Rough figures, taken from calculations and perturbed at random.

The table lists the approximate HSE06 double donor level (+/2+) above E<sub>v</sub> for a complex of B substituting for Ga and Mn substituting for Ga in gallium nitride (GaN) as 0.96 eV.
Our approximate dielectric-dependent hybrid + SOC estimate of the conduction band step from β-Ga<sub>2</sub>O<sub>3</sub> to β-Al<sub>0.5</sub>In<sub>0.5</sub>GaO<sub>3</sub> for β-Ga2O3/β-Al0.5In0.5GaO3 on β-Al0.5In0.5GaO3(010) is about 0.0 eV.
As for Ti<sub>i</sub> migration in rutile tin dioxide (charge state +4) (remark: The lowest form's or the saddle's largest moves, in the smaller cell and then in HSE06, add up to over 0.8 Å, so HSE06's value is less sure), the barrier to migration in the [0 0 1] direction with approximate r2SCAN comes out at about 0.92 eV.
In approximate r2SCAN, the E(solute at interface) − E(solute in bulk In<sub>0.5</sub>Ga<sub>0.5</sub>As) associated with oxygen occupying the arsenic site at the boundary between the In<sub>0.5</sub>Al<sub>0.5</sub>As layer and the underlying In<sub>0.5</sub>Ga<sub>0.5</sub>As(001) (1.44·10¹⁴ at./cm²) is about -1.0 eV.
The table lists the approximate r²SCAN+rVV10 with HSE06 band edges conduction band step from TiO<sub>2</sub> to InGaSb<sub>2</sub> for P-4m2 InGaSb2(100) [zincblende (110)] on P42/mnm TiO2(110) as about -0.13 eV.
Evaluating the E(solute at interface) − E(solute in bulk In<sub>0.5</sub>Ga<sub>0.5</sub>P) for N in place of As or P at the interface of In0.5Ga0.5P on GaAs(001) (0.78×10¹⁴ per cm²) with approximate r2SCAN gives 0.05 eV.
In this work, the pair binding energy (Ca<sub>Al</sub><sup>0</sup> + Zn<sub>Al</sub><sup>-</sup> -> (Ca<sub>Al</sub>-Zn<sub>Al</sub>)<sup>-</sup>, positive means attraction) for a complex of Ca substituting for Al and Zn substituting for Al in aluminum nitride (AlN) at the approximate PBE0 level is 0.46 eV.
The approximate HSE06 number for the pair binding energy (neutral pair from neutral constituents, positive means attraction) of a complex of a missing P atom and H in an interstitial position in gallium phosphide (GaP) (remark: v_P–H_i can rearrange into a lower defect; v_P can rearrange into a lower defect) is about 2.91 eV.
Note on rhombohedral GeSb<sub>2</sub>Te<sub>4</sub>(0001) on an orthorhombic GeSe(001) substrate: valence band step from GeSe to GeSb<sub>2</sub>Te<sub>4</sub> with approximate r²SCAN+rVV10 with HSE06 band edges is about -0.10 eV.
For a complex of La substituting for Hf and N substituting for O in zircon-type hafnium silicate, the approximate PBE0 pair binding energy (La<sub>Hf</sub><sup>-</sup> + N<sub>O</sub><sup>-</sup> -> (La<sub>Hf</sub>-N<sub>O</sub>)<sup>2-</sup>, positive means attraction) is about -0.6 eV.
